hexagonal Nb₂AlC (0001)/tetragonal tin dioxide (100) / ML-r2SCAN+rVV10 with HSE06 band edges (remark: this method failed a lab check) / n-type Schottky barrier height -0.5 eV
Ba₂Na₂Li₂Ge₃ (P1, no. 1) / ML-DFT-r2SCAN / estimated Eg 0.0 eV